Estimates for ideal, clean interfaces

Crystal, Method, Remark, Result
TiSe (10-10)/Pd2Ge (10-10) junction, ML-predicted r²SCAN+rVV10, -, ideal work of separation (W_sep) 2.02 J/m²
Rh (111)/Ba2ZnN2 (001) junction, ML-predicted r²SCAN+rVV10, this method failed a lab check: work of separation, ideal work of separation (W_sep) 1.39 J/m²
CoSi (110)/WC (10-10) junction, ML-predicted r²SCAN+rVV10, -, ideal work of separation (W_sep) 3.26 J/m²
Ir (111)/SiC (111)A (F-43m) junction, ML-predicted r²SCAN+rVV10, this method failed a lab check: work of separation, ideal work of separation (W_sep) 5.07 J/m²
ScGe (111)/CdP2 (100) junction, ML-predicted r²SCAN+rVV10, this method failed a lab check: work of separation, ideal work of separation (W_sep) 1.03 J/m²
CuZn (110)/HfSi (210) stack, ML-predicted r²SCAN+rVV10, "this method has passed no lab check, and failed one on pairs that react", separation work 2.65 J/m²
Fd-3m YNi2(111) on Pnma PbCl2(001), ML-predicted r²SCAN+rVV10, this method failed a lab check: work of separation, ideal work of separation (W_sep) 2.02 J/m²
Cmc21 WP2(111) on P63/mmc ZrNi3(0001), ML-predicted r²SCAN+rVV10, -, ideal work of separation (W_sep) 3.81 J/m²
P213 PtAl(111) on Pnma SrGd2O4(100), ML-predicted r²SCAN+rVV10, this method failed a lab check: work of separation, ideal work of separation (W_sep) 1.22 J/m²
Pd7Se4 (010)/Rb2TeCl6 (110) junction, ML-predicted r²SCAN+rVV10, this method failed a lab check: work of separation, ideal work of separation (W_sep) 0.42 J/m²
P63/mmc Ti(0001) on Cmcm CaTi2O4(010), ML-predicted r²SCAN+rVV10, -, ideal work of separation (W_sep) 4.14 J/m²
Mo2GaC (0001)/cubic TaN (100) junction, ML-predicted r²SCAN+rVV10, -, ideal work of separation (W_sep) 4.19 J/m²